Estimated by a model fitted to DFT

P-43m Cu3VSe4(100) on P4/nmm CaHBr(001) by surrogate r²SCAN+rVV10 -> work of separation 0.45 J/m²
DyH2 (111) (Fm-3m)/Hf3Te2 (001) (I4/mmm) interface by surrogate r²SCAN+rVV10 -> work of separation 0.69 J/m²
ScPt3 (111) (Pm-3m)/Mg2PN3 (100) (Cmc2_1) interface by surrogate r²SCAN+rVV10 (remark: this method failed a lab check: work of separation) -> work of separation 1.61 J/m²
Mg (10-11) (P6_3/mmc)/AlB2 (10-12) (P6/mmm) interface by surrogate r²SCAN+rVV10 -> work of separation 2.02 J/m²
TbMg (110) (Pm-3m)/BAs (110) (F-43m) interface by surrogate r²SCAN+rVV10 (remark: this method failed a lab check: work of separation) -> work of separation 2.34 J/m²
Hf3Si2 (100) (P4/mbm)/WC (10-10) (P-6m2) interface by surrogate r²SCAN+rVV10 -> work of separation 4.29 J/m²
Pnma PtSi(100) on P63/mmc AuSn(10-11) by surrogate r²SCAN+rVV10 -> work of separation 2 J/m²
ZrSi2 (021) (Cmcm)/GeTe (11-20) (R3m) interface by surrogate r²SCAN+rVV10 (remark: this method failed a lab check: work of separation) -> work of separation 1 J/m²
P6/mmm HfB2(10-11) on Pm-3m ScPt3(110) by surrogate r²SCAN+rVV10 -> work of separation 4.53 J/m²
Ru (0001)/SiC (11−20) (4H type) by surrogate r²SCAN+rVV10 (remark: this method failed its lab check) -> work of separation 4.11 J/m²
PdTe (0001) (P6_3/mmc)/TbMg (110) (Pm-3m) interface by surrogate r²SCAN+rVV10 -> work of separation 2.74 J/m²
Cmcm ZrGe2(021) on Pnma Cr3C2(001) by surrogate r²SCAN+rVV10 -> work of separation 3.26 J/m²